compound, space group, system, theory, remark, result
NaZn4As3, R-3m, (10-14) surface, ML-r2SCAN+rVV10, -, ionization energy 4.05 eV
Ba6SrMg2FeSn5, #216, -, ML-r2SCAN meta-GGA, -, m_h* 1.68 m_0
ZnB4Sb3, #2, -, ML-r2SCAN+rVV10, -, modulus of elasticity in shear 31.7 GPa
Cu2CdTiSe4, #31, (120)-oriented surface, ML-r2SCAN meta-GGA, -, ionization energy 5.28 eV
ordered YTe0.5Se0.5, #160, "Vac_Te (q = 0), Te-rich", ML-r2SCAN+rVV10, -, defect formation enthalpy ΔH_f 4.26 eV
MgMoO4, #88, (101)-oriented surface, ML-r2SCAN+U+rVV10, -, ionization energy 7.66 eV
La13Mg5Al7ZnAg21, P4/nmm, -, ML-r2SCAN meta-GGA, -, modulus of elasticity in shear 23.7 GPa
"Er5Si3 on Si(111), with C segregation", -, -, ML-r2SCAN with HSE06 band edges, this method failed a lab check; 4f levels left out, n-type Schottky barrier 0.32 eV
CsRbAu2O2, #38, -, ML-r2SCAN meta-GGA, -, static dielectric constant ε_0 7.5
YRuRh2B, #123, -, ML-r2SCAN meta-GGA, -, predicted electronic band gap 0.00 eV
a-SiO2/a-HfO2 interface with Dy–Ho oxide interlayer (cation ratio 75:25), -, -, ML-r2SCAN meta-GGA, a learned potential made the glass; this method failed a lab check; the HfO2 is largely crystalline, ΔV_th -0.374 V
SnIn2TeO8, #65, -, ML-r2SCAN+U, without LO-TO splitting, ω_max(Γ) 775 1/cm